Surrogate-model predictions

| compound | method | remark | result |
|---|---|---|---|
| rhombohedral Bi₂GeTe₄(0001) on top of rhombohedral Ca₂PI(0001) | estimated r²SCAN+rVV10 | - | work of interfacial separation 0.2 J m-2 |
| rhombohedral BaSnF₆(112̄0) on top of tetragonal SrO₂(001) | estimated r²SCAN+rVV10 | - | work of interfacial separation 0.5 J m-2 |
| cubic TiRe(110) on top of hexagonal Re(0001) | estimated r²SCAN+rVV10 | - | work of interfacial separation 5.9 J m-2 |
| cubic InSb(100) on top of cubic K₂Se(111) | estimated r²SCAN+rVV10 | - | work of interfacial separation 0.5 J m-2 |
| hexagonal LaCu₂(0001) on top of cubic Na₂Se(111) | estimated r²SCAN+rVV10 | this method failed a lab check: work of separation | work of interfacial separation 0.6 J m-2 |
| cubic SrMg(100) on top of tetragonal CoGa₃(001) | estimated r²SCAN+rVV10 | - | work of interfacial separation 2.5 J m-2 |
| R32 Ni3S2(10-11) on Pm-3m BaSnO3(100) | estimated r²SCAN+rVV10 | this method failed a lab check: work of separation | work of interfacial separation 1.4 J m-2 |
| Pnma YCuS2(100) on I-42d CaGeN2(001) | estimated r²SCAN+rVV10 | - | work of interfacial separation 1.2 J m-2 |
| R-3m NaLuS2(0001) on P4/nmm TmOI(001) | estimated r²SCAN+rVV10 | - | work of interfacial separation 0.3 J m-2 |
| Pnma MoGe2(100) on Pm-3m Ca3PN(100) | estimated r²SCAN+rVV10 | this method failed a lab check: work of separation | work of interfacial separation 1.9 J m-2 |
| cubic Rh(100) on top of hexagonal Ti₃AlC₂(0001) | estimated r²SCAN+rVV10 | - | work of interfacial separation 6.3 J m-2 |
| Pnma Ca2GeO4(010) on P63mc ZnO(11-20) | estimated r²SCAN+rVV10 | - | work of interfacial separation 1.2 J m-2 |
| CuAu(101) on YSi(010) (CrB structure) | estimated r²SCAN+rVV10 | this method has passed no lab check, and failed one on pairs that react | work of separation (WoS) 2.3 J m-2 |
| tetragonal K₂MgH₄(001) on top of orthorhombic ScAlO₃(100) | estimated r²SCAN+rVV10 | - | work of interfacial separation 0.7 J m-2 |
| tetragonal AcOCl(001) on top of monoclinic ZrO₂(111) | estimated r²SCAN+rVV10 | - | work of interfacial separation 0.5 J m-2 |
| cubic Ni(110) on top of trigonal Ba₅Ta₄O₁₅(0001) | estimated r²SCAN+rVV10 | this method failed a lab check: work of separation | work of interfacial separation 0.9 J m-2 |